Machine-learning estimates, not calculations

surrogate r2SCAN+rVV10 gives a Sn (110) [I4₁/amd]/ZnTe (110) [F4̄3m] junction (remark: this method failed a lab check: work of separation) a work per unit area to separate the interface into two free surfaces of 0.62 J/m^2.

surrogate r2SCAN+rVV10 predicts that a TiIr₃ (100) [Pm3̄m]/Si (111) [Fd3̄m] junction (remark: this method failed a lab check: work of separation) has a work per unit area to separate the interface into two free surfaces of 4.58 J/m^2.

surrogate r2SCAN+rVV10 predicts that a NiSi₂ (111) [Fm3̄m]/IrO₂ (100) [P4₂/mnm] junction has a work per unit area to separate the interface into two free surfaces of 3.38 J/m^2.

surrogate r2SCAN+rVV10 predicts that a ScAlN₂ (010) [Pmc2₁] [wurtzite (10-10)]/CuAlTe₂ (110) [I4̄2d] junction has a work per unit area to separate the interface into two free surfaces of 1.25 J/m^2.

surrogate r2SCAN+rVV10 gives a LaMg (110) [Pm3̄m]/ScPt (110) [Pm3̄m] junction a work per unit area to separate the interface into two free surfaces of 2.01 J/m^2.

surrogate r2SCAN+rVV10 gives P4/mmm PdHg(101) on F-43m InSb(110) (remark: this method failed a lab check: work of separation) a work per unit area to separate the interface into two free surfaces of 1.15 J/m^2.

surrogate r2SCAN+rVV10 predicts that an Al (110) [Fm3̄m]/RbErS₂ (101̄4) [R3̄m] junction (remark: this method failed a lab check: work of separation) has a work per unit area to separate the interface into two free surfaces of 0.65 J/m^2.

surrogate r2SCAN+rVV10 predicts that a CuGaSe₂ (101) [I4̄2d]/Na₃AgO₂ (110) [Ibam] junction has a work per unit area to separate the interface into two free surfaces of 1.65 J/m^2.

surrogate r2SCAN+rVV10 gives P63/mmc Ti2AlC(0001) on P21/c Ca3WO6(010) (remark: this method failed a lab check: work of separation) a work per unit area to separate the interface into two free surfaces of 2.96 J/m^2.

surrogate r2SCAN+rVV10 gives a Ba₄Sb₂O (001) [I4/mmm]/Gd₃NbO₇ (010) [Cmcm] junction a work per unit area to separate the interface into two free surfaces of 0.85 J/m^2.

surrogate r2SCAN+rVV10 gives a NbN (101̄0) [P6̄m2]/RbLuSe₂ (101̄1) [R3̄m] junction (remark: this method failed a lab check: work of separation) a work per unit area to separate the interface into two free surfaces of 0.33 J/m^2.

surrogate r2SCAN+rVV10 gives I-42d CuInTe2(001) on F-43m ScNiBi(100) a work per unit area to separate the interface into two free surfaces of 1.56 J/m^2.

surrogate r2SCAN+rVV10 predicts that R-3c LaCuO3(01-12) on F-43m AlAs(110) (remark: this method failed a lab check: work of separation) has a work per unit area to separate the interface into two free surfaces of 3.02 J/m^2.

surrogate r2SCAN+rVV10 predicts that a Fe₄N (100) [Pm3̄m]/Pt (100) [Fm3̄m] junction has a work per unit area to separate the interface into two free surfaces of 6.41 J/m^2.

surrogate r2SCAN+rVV10 gives a HfIr₃ (100) [Pm3̄m]/PbSe (100) [Fm3̄m] junction (remark: this method failed a lab check: work of separation) a work per unit area to separate the interface into two free surfaces of 2.46 J/m^2.

surrogate r2SCAN+rVV10 gives a Ca (110) [Fm3̄m]/Hf₃AlN (001) [Cmcm] junction a work per unit area to separate the interface into two free surfaces of 1.77 J/m^2.

surrogate r2SCAN+rVV10 predicts that a FePt (100) [P4/mmm]/WC (112̄0) [P6̄m2] junction has a work per unit area to separate the interface into two free surfaces of 4.58 J/m^2.

surrogate r2SCAN+rVV10 gives a Sr (0001) [P6₃/mmc]/BaAgP (112̄0) [P6₃/mmc] junction (remark: this method failed a lab check: work of separation) a work per unit area to separate the interface into two free surfaces of 1.24 J/m^2.

surrogate r2SCAN+rVV10 gives an Y₅Si₃ (101̄0) [P6₃/mcm]/Nb₂GaC (0001) [P6₃/mmc] junction a work per unit area to separate the interface into two free surfaces of 3.77 J/m^2.

surrogate r2SCAN+rVV10 gives a Zr₅Ge₃ (101̄0) [P6₃/mcm]/LaCd (110) [Pm3̄m] junction a work per unit area to separate the interface into two free surfaces of 2.57 J/m^2.

surrogate r2SCAN+rVV10 predicts that a Co₂AlSi₂ (112̄0) [P3̄m1]/Ge (110) [Fd3̄m] junction (remark: this method failed a lab check: work of separation) has a work per unit area to separate the interface into two free surfaces of 2.13 J/m^2.

surrogate r2SCAN+rVV10 predicts that I4/mcm Ta2Si(112) on Fm-3m Ag(111) has a work per unit area to separate the interface into two free surfaces of 2.65 J/m^2.

surrogate r2SCAN+rVV10 predicts that a Ba₂NF (101̄4) [R3̄m]/NaInS₂ (101̄4) [R3̄m] junction has a work per unit area to separate the interface into two free surfaces of 1.02 J/m^2.

surrogate r2SCAN+rVV10 predicts that a VN (100) [Fm3̄m]/CoSi₂ (111) [Fm3̄m] junction has a work per unit area to separate the interface into two free surfaces of 1.5 J/m^2.